## Ga3Mg6Li (space group No. 186)
ML-r2SCAN results
R_min at the reflectivity dip: 71.5 %

## Pb2TiZr2S2 (space group No. 65)
ML-r2SCAN results
R_min at the reflectivity dip: 47.2 %

## Y4SeS2 (space group No. 107)
ML-r2SCAN results
R_min at the reflectivity dip: 28.2 %

## Rh6MgSb4 (space group No. 187)
ML-r2SCAN results
R_min at the reflectivity dip: 45.5 %

## TiNiSi-type PdYbSb
ML-r2SCAN results
R_min at the reflectivity dip: 31.0 %

## Y8Mg4SbW3Se12 (space group No. 44)
ML-r2SCAN+rVV10 results
R_min at the reflectivity dip: 26.9 %

## Hf2PdPt6 (space group C2/m)
ML-r2SCAN results
R_min at the reflectivity dip: 49.4 %

## YbZnSn (space group Imma)
ML-r2SCAN results
R_min at the reflectivity dip: 50.2 %

## Sn2Ag (space group No. 225)
ML-r2SCAN results
R_min at the reflectivity dip: 69.2 %

## Au6BaGe3 (space group No. 146)
ML-r2SCAN results
R_min at the reflectivity dip: 54.6 %

## Mg6Hf3Te3O (space group No. 166)
ML-r2SCAN results
R_min at the reflectivity dip: 41.0 %

## CuPtMgC (space group No. 216)
ML-r2SCAN results
R_min at the reflectivity dip: 37.2 %

## Ca3Si4Pd2Ru2 (space group No. 166)
ML-r2SCAN results
R_min at the reflectivity dip: 40.0 %

## Sn2Cu4InLa14 (space group No. 163)
ML-r2SCAN results
R_min at the reflectivity dip: 51.3 %

## AuNiY2 (space group No. 123)
ML-r2SCAN results
R_min at the reflectivity dip: 35.0 %

## Zn7Rh3 (space group No. 12)
ML-r2SCAN results
R_min at the reflectivity dip: 38.5 %

## Ta3TiLa4N8 (space group No. 166)
ML-r2SCAN results
R_min at the reflectivity dip: 21.9 %

## Al16Pt9Ca2 (space group No. 71)
ML-r2SCAN results
R_min at the reflectivity dip: 38.0 %

## Sn2Au2Sr (space group No. 129)
ML-r2SCAN results
R_min at the reflectivity dip: 45.1 %

## AuPt6Pd5 (space group No. 71)
ML-r2SCAN results
R_min at the reflectivity dip: 66.0 %

## Ga3ZnFe2 (space group No. 194)
ML-r2SCAN results
R_min at the reflectivity dip: 48.3 %

## Mn2Ti (space group No. 189)
ML-r2SCAN results
R_min at the reflectivity dip: 50.1 %

## Pt6MnSc (space group No. 123)
ML-r2SCAN results
R_min at the reflectivity dip: 53.2 %

## Al5Ti63Ta2Zr (space group No. 166)
ML-r2SCAN results
R_min at the reflectivity dip: 51.9 %